Output of a DFT surrogate for materials that may not exist (not first-principles results).

CdTe(110) covered by CuS$_2$ / ML-r2SCAN meta-GGA / specific interfacial energy: 0.15 J m-2
AlGaN$_2$(0001) covered by BaSi / ML-r2SCAN meta-GGA / specific interfacial energy: 1.08 J m-2
CdS(10$\bar{1}$0) covered by Yb / ML-r2SCAN meta-GGA / specific interfacial energy: -4.62 J m-2
CdZnTe$_2$(001) covered by Pt$_7$Cu / ML-r2SCAN meta-GGA / specific interfacial energy: 0.52 J m-2